# ML estimates for known or invented materials (not simulated directly)

[ML-r2SCAN+rVV10] In5Ga2Sn15Se20 (space group Cmmm): 633 nm reflectance = 53.0 %
[ML-HSE06] orthorhombic yttrium oxychloride (space group Pnma): predicted energy gap including spin-orbit interaction = 6.43 eV